Machine-learning estimates, not calculations

[ML-r2SCAN+rVV10] Pm-3n V3Sn(100) on Pm-3m ScAl3(110): work of separation W_sep = 3.03 J m⁻²
[ML-r2SCAN+rVV10] Pa-3 PdAs2(111) on P63/mmc Ta4AlC3(0001): work of separation W_sep = 3.56 J m⁻²
[ML-r2SCAN+rVV10] film of I4/mmm Rb2CaH4(001) on P-4m2 HgCdTe2(100) [zincblende (110)]: work of separation W_sep = 0.32 J m⁻²
[ML-r2SCAN+rVV10] film of P4/mbm Hf3Ge2(100) on P6/mmm YGa2(11-20): work of separation W_sep = 2.33 J m⁻²
[ML-r2SCAN+rVV10] film of P-4m2 AlInP2(001) [zincblende (100)] on P4mm BaTiO3(100): work of separation W_sep = 1.21 J m⁻²
[ML-r2SCAN+rVV10] film of P4/mmm MnPd(101) on Pnnm Pd2B(101): work of separation W_sep = 3 J m⁻²
[ML-r2SCAN+rVV10] film of Pm-3m MgPd(100) on Fm-3m Tl2PtCl6(100) (remark: this method failed a lab check: work of separation): work of separation W_sep = 1.48 J m⁻²
[ML-r2SCAN+rVV10] P63/mmc Re(10-10) on I4/mcm Ni2B(110): work of separation W_sep = 4.88 J m⁻²
[ML-r2SCAN+rVV10] film of Immm Ti3B4(001) on Fd-3m Lu2Ti2O7(100) (remark: this method failed a lab check: work of separation): work of separation W_sep = 1.71 J m⁻²
[ML-r2SCAN+rVV10] P6/mmm AlB2(0001) on P-3m1 Nd2O2Se(0001) (remark: this method failed a lab check: work of separation): work of separation W_sep = 1.26 J m⁻²
[ML-r2SCAN+rVV10] film of R-3m PtTe(0001) on Fm-3m SrO(100) (remark: this method failed a lab check: work of separation): work of separation W_sep = 0.56 J m⁻²
[ML-r2SCAN+rVV10] film of Pm-3m HoHg(110) on P63/mmc Os(0001): work of separation W_sep = 3.42 J m⁻²